Formula; Symmetry; Functional; Clamped-ion dielectric permittivity ε(∞)
ThSr2GeO6; R-3; ML-r2SCAN meta-GGA; 4.01